Properties predicted by machine learning for materials that may not exist (not simulated directly)

* CaRuIr$_{2}$Ga$_{4}$ [R$\bar{3}$m]: ML-DFT-r2SCAN absorption cross section per unit volume of a small sphere in water from 400 to 700 nm 15.9 μm²/μm³
* LaYRhPt [Amm2]: ML-DFT-r2SCAN absorption cross section per unit volume of a small sphere in water from 400 to 700 nm 13.9 μm²/μm³